Surrogate-model predictions for possibly hypothetical materials

Task: estimate the ML-r²SCAN result for triclinic Bi2Cr5O18 (bismuth chromium oxide) (space group P1).
Answer: electron polaron binding 274 meV

Task: estimate the ML-r²SCAN+rVV10 and r²SCAN result for CaMgP2S6 (space group R3).
Answer: electron polaron binding 73 meV

Task: estimate the ML-r²SCAN+rVV10 and r²SCAN result for rhombohedral BiMgP2Se6 (space group R3).
Answer: electron polaron binding 17 meV

Task: estimate the ML-r²SCAN result for orthorhombic LaY2Lu3O9 (lanthanum yttrium lutetium oxide) (space group Pnma).
Answer: electron polaron binding 250 meV

Task: estimate the ML-r²SCAN result for monoclinic Bi6SO12 (space group Pc).
Answer: electron polaron binding 144 meV

Q: What does ML-r²SCAN give for Ba3Zn3(SeO6)(PO4)2 (space group P321)?
A: The electron polaron binding is 145 meV.

Q: What does ML-r²SCAN give for YAlIrO6 (space group P1)?
A: The electron polaron binding is 157 meV.

Q: What does ML-r²SCAN give for monoclinic K3Lu(AsO4)2 (space group P21)?
A: The electron polaron binding is 147 meV.

Task: estimate the ML-r²SCAN result for orthorhombic SrErO(BO3) (space group Pccn).
Answer: electron polaron binding 162 meV

Task: estimate the ML-r²SCAN result for monoclinic Sr9Cd3As2P6O32 (space group P21/c).
Answer: electron polaron binding 164 meV

Q: What does ML-r²SCAN give for monoclinic Li3La(PO4)2 (space group P21)?
A: The electron polaron binding is 395 meV.

Task: estimate the ML-r²SCAN+rVV10 and r²SCAN result for monoclinic BaSr4Si2Se4 (space group P21/m).
Answer: electron polaron binding 40 meV

Q: What does ML-r²SCAN give for tetragonal AgCdVO4 (silver cadmium vanadium oxide) (space group I-4)?
A: The electron polaron binding is 110 meV.

Q: What does ML-r²SCAN+rVV10 and r²SCAN give for monoclinic aluminium iodide (space group C2/m)?
A: The electron polaron binding is 46 meV.

Task: estimate the ML-r²SCAN result for trigonal Ag2SiS3 (space group P-3).
Answer: electron polaron binding 22 meV

Task: estimate the ML-r²SCAN+rVV10 and r²SCAN result for Ba2CaGa2P4 (space group C2/m).
Answer: electron polaron binding 21 meV